Estimated by a model fitted to DFT

ML-predicted r2SCAN+rVV10 run on LaOCl (001) covered by Re (0001) (remark: this method failed a lab check: a work of adhesion's change between two substrates) finished: work of separation = 0.62 J m⁻²
ML-predicted r2SCAN+rVV10 run on 4H SiC (0001)B with a F4̄3m NiMnSb (110) overlayer (remark: this method failed a lab check: work of separation) finished: work of separation = 2.84 J m⁻²
ML-predicted r2SCAN+rVV10 run on Pm-3m PrCd(111) on Pnnm FeP2(010) (remark: this method failed a lab check: work of separation) finished: work of separation = 2.7 J m⁻²
ML-predicted r2SCAN+rVV10 run on Pnma Ca₃SiO (110) with a P6₃/mmc Pt₂Si₃ (0001) overlayer (remark: this method failed a lab check: work of separation) finished: work of separation = 2.13 J m⁻²
ML-predicted r2SCAN+rVV10 run on I4/mcm Hf2Si(001) on I4/mcm RbN3(001) (remark: this method failed a lab check: work of separation) finished: work of separation = 3.45 J m⁻²
ML-predicted r2SCAN+rVV10 run on Fm-3m PtIn2(111) on Fm-3m Co2MnGa(100) finished: work of separation = 2.62 J m⁻²
ML-predicted r2SCAN+rVV10 run on Fm3̄m HfN (100) with a Pnma Nb₂C (100) overlayer finished: work of separation = 3.31 J m⁻²
ML-predicted r2SCAN+rVV10 run on Pnma IrGe (001) with a P2₁2₁2 Pd₇Se₄ (010) overlayer finished: work of separation = 2.54 J m⁻²
ML-predicted r2SCAN+rVV10 run on Cmcm InBr (010) with a Pnma HfSi (001) overlayer (remark: this method failed a lab check: work of separation) finished: work of separation = 1.01 J m⁻²
ML-predicted r2SCAN+rVV10 run on C2/m Al₂O₃ (100) with a Pnma MgB₄ (001) overlayer finished: work of separation = 0.89 J m⁻²
ML-predicted r2SCAN+rVV10 run on Fd-3m YPt2(100) on I41/a CaZnF4(001) (remark: this method failed a lab check: work of separation) finished: work of separation = 1.73 J m⁻²
ML-predicted r2SCAN+rVV10 run on I41/amd Sn(101) on Pm-3m MgPd(111) finished: work of separation = 2.35 J m⁻²